Estimates, from a fitted model

For each compound: ML-estimated coefficient of linear thermal expansion [10⁻⁶/K]; ML-estimated formation enthalpy [eV per atom]; ML-estimated bulk modulus [GPa]; ML-estimated room-temperature thermal conductivity [W/m·K]; ML-estimated melting point [K]
NaAgCO3: 26 -1.4 47.4 1.1 902
Er$_2$CdO$_4$: 7.7 -3.2 140 3.7 2144
Co$_{0.85}$Ni$_{0.15}$N (I4/mmm): 9 0.00 201 19 1333
MnCl: 26 -1.0 25.6 2.7 928
GaSi$_2$HO$_6$: 6.9 -2.6 65 4.7 1220
As$_8$W$_{7.4}$Nb$_{0.7}$: 8 -0.16 192 9 1864
Cd$_2$Si: 16 0.02 63 7.4 854
TiCuF$_6$: 22 -2.9 16.3 2.4 879
SmHg$_{13}$: 30 -0.13 41.8 12 521
Y4Si3: 11 -0.8 79 2.1 1935
LaO$_2$: 13 -3.3 146 6.0 2513
Tm$_2$ReB$_6$ (Pbam): 7.1 -0.71 217 13 2685
La2Mn2O7: 10 -2.9 161 3.4 1909
As$_{0.78}$Sb$_{1.22}$O$_3$ (P2$_1$/c): 22 -1.4 24.0 1.7 761
BaCoCO$_4$: 16 -2.1 72 2.2 1366
HfB$_{0.796}$Al$_{1.194}$: 9 -0.67 151 41 2244
DyKO₂: 13 -3.1 86 5.1 2223
TiHf$_{0.1}$Zr$_{0.9}$F$_{6.5}$: 1.0 -3.7 55 2.9 1397
ZrCoGe: 10 -0.76 157 7.1 1867
Rb3CoSi5: 22 -0.17 27.6 3.6 1003
AlV$_6$SnC$_4$: 10 -0.49 189 15 2134
Na$_3$Be$_2$ZnGa$_3$S$_9$: 13 -1.2 49.4 1.8 1195
Hf$_5$Ga$_{0.53}$Sn$_{2.25}$B$_{0.75}$: 9 -0.58 129 11 2074
LuLaGe: 11 -0.79 62 4.1 1997